O8 Rb1 Ta1 V2 (Pnma) was studied in ML-r2SCAN meta-GGA, where its energy of zero-point lattice vibrations equals 70 meV per atom.